Surrogate-model predictions

Crystal & Functional & Remark & Result \\
\hline
cubic AlAs (100) on a stannite Ag$_2$ZnSnS$_4$ (001) substrate & estimated r2SCAN+rVV10 & - & ideal work of separation (W$_{sep}$) 1.87 J m⁻² \\
bcc Ta (100) on a monoclinic Ta$_2$O$_5$ (110) substrate & estimated r2SCAN+rVV10 & this method failed a lab check: work of separation & ideal work of separation (W$_{sep}$) 2.47 J m⁻² \\
rutile-type ZnF$_2$ (100)/Ag (111) interface & estimated r2SCAN+rVV10 & this method has passed no lab check, and failed one on pairs that react & separation work 0.46 J m⁻² \\
Pm-3m LiTl(110) on R-3m CuInO2(01-12) & estimated r2SCAN+rVV10 & this method failed a lab check: work of separation & ideal work of separation (W$_{sep}$) 1.2 J m⁻² \\